Surrogate-model predictions

ML-estimated r2SCAN+rVV10 run on CuMnAs (100)/AlInAs2 (100) [zincblende (110)] stack (remark: this method failed a lab check: work of separation) finished: work of separation = 1.2 J/m²
ML-estimated r2SCAN+rVV10 run on I4/m Hf5Te4(100) on Fm-3m Pt(100) finished: work of separation = 3.32 J/m²
ML-estimated r2SCAN+rVV10 run on aluminum arsenide (100)/silver bromide (100) stack finished: work of separation = 1.08 J/m²
ML-estimated r2SCAN+rVV10 run on bcc tungsten (110)/TbHg (111) stack finished: work of separation = 3.35 J/m²
ML-estimated r2SCAN+rVV10 run on Im-3m Mo(100) on Fm-3m Co2FeAl(110) finished: work of separation = 4.57 J/m²
ML-estimated r2SCAN+rVV10 run on zirconium nitride (100)/TbHg (111) stack finished: work of separation = 2.02 J/m²
ML-estimated r2SCAN+rVV10 run on Pbcn Rh2O3(100) on P21/c TaON(100) finished: work of separation = 3.04 J/m²
ML-estimated r2SCAN+rVV10 run on dimolybdenum boride (101)/yttrium iodide (0001) stack (remark: this method failed a lab check: work of separation) finished: work of separation = 0.62 J/m²